Machine-learning estimates, not calculations

Crystal; Functional; Remark; Work of separation [J/m²]
cubic Yb(110)/hexagonal Dy(10-10) stack; ML-predicted r2SCAN+rVV10; -; 1.8
rhombohedral YOF(0001)/tetragonal AgGaS2(110) stack; ML-predicted r2SCAN+rVV10; -; 0.33
β-Mo2N(001)/cubic SrF2(110) stack; ML-predicted r2SCAN+rVV10; this method failed a lab check: work of separation; 0.77
tetragonal Tb2O2Te(102)/orthorhombic antiperovskite Ba3GeO(010) stack; ML-predicted r2SCAN+rVV10; -; 1.04
antiperovskite Ti3AlC(100)/pyrite-type PdSb2(100) stack; ML-predicted r2SCAN+rVV10; -; 2.07
marcasite-type CuSe2(010)/monoclinic Ta2O5(100) stack; ML-predicted r2SCAN+rVV10; this method failed a lab check: work of separation; 0.46
I4/mmm Pa(110) on I4/mcm W5Si3(101); ML-predicted r2SCAN+rVV10; -; 4.22
rock-salt LiF(100)/tetragonal PbTiO3(100) stack; ML-predicted r2SCAN+rVV10; -; 1.31
orthorhombic Ir3Si4(100)/orthorhombic Cu2GeTe3(010) stack; ML-predicted r2SCAN+rVV10; -; 1.52
cubic Mo3Ge(100)/orthorhombic Sr2Ge(100) stack; ML-predicted r2SCAN+rVV10; this method failed a lab check: work of separation; 1.86
cubic Si(111)/rhombohedral CdCl2(0001) stack; ML-predicted r2SCAN+rVV10; -; 0.26
β-MoTe2(001)/CsCl-type NdZn(100) stack; ML-predicted r2SCAN+rVV10; -; 1.64